Learned estimates of DFT results for materials that may not exist (not first-principles results):

- Mg8Hg3VTe12 in P1: ML-r2SCAN+rVV10 compression modulus 39.8 GPa
- SrGdMnFeO6 in P21: ML-r2SCAN+U compression modulus 181 GPa
- Cs2MnWN4 in C2/m: ML-r2SCAN meta-GGA compression modulus 45.6 GPa
- Ti3Re2Fe in P4/mmm: ML-r2SCAN meta-GGA compression modulus 196 GPa
- Ba2GaCr7 in P4mm: ML-r2SCAN meta-GGA compression modulus 40.6 GPa
- ordered TaSe0.9375S0.0625 in Fmm2: ML-r2SCAN meta-GGA compression modulus 116 GPa
- BaLa2O4 in Cmc21: ML-r2SCAN meta-GGA compression modulus 87 GPa
- FeCo5CuNiGe4 in R3m: ML-r2SCAN meta-GGA compression modulus 181 GPa
- Te2Ti in C2/m: ML-r2SCAN meta-GGA compression modulus 26.4 GPa
- Zr3CN in Cmcm: ML-r2SCAN meta-GGA compression modulus 190 GPa
- TiTaSb in I4/mmm: ML-r2SCAN meta-GGA compression modulus 134 GPa
- TmNi4Au in F-43m: ML-r2SCAN meta-GGA compression modulus 169 GPa
- BGaN2 in I-42d: ML-r2SCAN meta-GGA compression modulus 272 GPa
- Pd8Pt2Zn in C2/m: ML-r2SCAN meta-GGA compression modulus 194 GPa
- Y4Rh3Cu in P4/mmm: ML-r2SCAN meta-GGA compression modulus 105 GPa
- Ba3Sr3Cu3Ni2Pt in R3m: ML-r2SCAN+rVV10 compression modulus 21.8 GPa
- Hf2PdAl3 in R-3m: ML-r2SCAN meta-GGA compression modulus 143 GPa
- CdTi4N3 in P63/mmc: ML-r2SCAN meta-GGA compression modulus 193 GPa
- ordered Hf0.5Zr0.5Rh in Cmcm: ML-r2SCAN meta-GGA compression modulus 177 GPa
- La2Pt2Sn in P4/mbm: ML-r2SCAN meta-GGA compression modulus 91 GPa
- VCr3Cd3O3 in P2: ML-DFT (PBEsol) compression modulus 126 GPa
- CeHoMg2Zn4 in Fm-3m: ML-r2SCAN meta-GGA compression modulus 62 GPa
- MgS2O7 in P1: ML-r2SCAN meta-GGA compression modulus 36.6 GPa
- Fr2NaAcF6 in Fm-3m: ML-r2SCAN meta-GGA compression modulus 36.0 GPa
- SiPdNi6 in Im-3m: ML-r2SCAN meta-GGA compression modulus 214 GPa
- Mn4GaGeSi2 in Pm: ML-r2SCAN+rVV10 compression modulus 110 GPa
- NaBa2B17C in P4mm: ML-r2SCAN meta-GGA compression modulus 148 GPa
- ZrAuRh11 in C2/m: ML-r2SCAN meta-GGA compression modulus 247 GPa
- Sr7Ce3Si2Ge4As6 in Amm2: ML-r2SCAN meta-GGA compression modulus 50.2 GPa
- Pt6AuSn in Fm-3m: ML-r2SCAN meta-GGA compression modulus 232 GPa
- LuZn in Pm-3m: ML-r2SCAN meta-GGA compression modulus 74 GPa
- DyAl3 in R-3m: ML-r2SCAN meta-GGA compression modulus 82 GPa